Rough figures, taken from calculations and perturbed at random.

With exchange and correlation described by approximate dielectric-dependent hybrid+SOC, the valence-band offset (β-Ga₂O₃ minus β-Al₀.₂₅Ga₁.₇₅O₃) for β-Ga2O3/β-Al0.25Ga1.75O3 on β-Al0.5Ga1.5O3(010) (remark: this method failed a lab check: barrier for holes) is about -0.12 eV.
The value we adopt for the approximate DFT (r2SCAN) free energy of solute segregation to grain boundaries of a solid solution of yttrium in copper at a temperature of 450 K is -1.55 eV.
For the Cu–vacancy pair moving on the Mo sublattice in bcc Mo, the solute-vacancy binding energy (positive = attractive) expected from approximate DFT (r2SCAN) is about 0.2 eV.
Here the metastable donor level (+1/0) above E_v for Ge_Al in α-Al₂O₃ (R3̄c, no. 167) is given by approximate PBE0 as about 6.1 eV.
The table lists the approximate r2SCAN+rVV10 with HSE06 band edges valence-band offset (SrIn₂O₄ minus CaPtO₃) for a Pnma SrIn₂O₄ (001)/Cmcm CaPtO₃ (001) junction as about 0.07 eV.
For Be_Ga-Li_Ga in wurtzite GaN (P6₃mc, no. 186) (remark: the host may rearrange around Be_Ga–Li_Ga(0)), the approximate hybrid DFT (HSE06) binding energy (Be_Ga⁰ + Li_Ga⁰ → (Be_Ga–Li_Ga)⁰, energy cost of separating the pair) is 1.3 eV.
Our approximate HSE06+SOC estimate of the conduction-band offset (GaAs minus In₀.₁₂₅Al₀.₈₇₅As₀.₅P₀.₅) for an In₀.₁₂₅Al₀.₈₇₅As₀.₅P₀.₅/GaAs heterostructure, strained to GaAs (001) is about 0.6 eV.
For B_N-B_N in h-BN, the approximate PBE0 acceptor level (0/-1) above E_v is 4.30 eV.
For the lowest calculated energy vs. the NN pair (charge +1, separation 3.23 Å) of Al on Ga's site next to S on N's site in wurtzite GaN (P63mc), approximate DFT (r2SCAN) yields about 0.0 eV.
Our approximate r2SCAN+rVV10 with HSE06 band edges estimate of the valence-band offset (GaS minus BiClTe) for BiClTe on GaS (remark: this method failed a lab check: barrier for holes) is -1.22 eV.
Within the approximate HSE06+SOC approximation, the valence-band offset (GaAs₀.₃₇₅P₀.₆₂₅ minus Al₀.₃₁₂₅Ga₀.₆₈₇₅As₀.₁₈₇₅P₀.₈₁₂₅) for a GaAs₁₋ₓPₓ (x = 0.625)/Al₀.₃₁₂₅Ga₀.₆₈₇₅As₀.₁₈₇₅P₀.₈₁₂₅ heterostructure, strained to GaP (001) takes the value 0.38 eV.
The approximate HSE06+SOC functional places the conduction-band offset (InSb minus In₀.₆₈₇₅Ga₀.₃₁₂₅Sb) for an InₓGa₁₋ₓSb (x = 0.6875)/InSb heterostructure, strained to InP₀.₀₆₂₅Sb₀.₉₃₇₅ (001) (remark: a layer has next to no gap) at 0.3 eV.
Question: For In0.875Ga0.125Sb/In0.9375Al0.0625Sb on InSb(001) (remark: a layer has next to no gap), what is the conduction-band offset (In₀.₉₃₇₅Al₀.₀₆₂₅Sb minus In₀.₈₇₅Ga₀.₁₂₅Sb) in approximate HSE06+SOC? Answer: about 0.11 eV.
